compound	symmetry	theory	formation enthalpy [eV atom⁻¹]
La12Al2Ru	P2, monoclinic	ML-DFT-r2SCAN	-0.16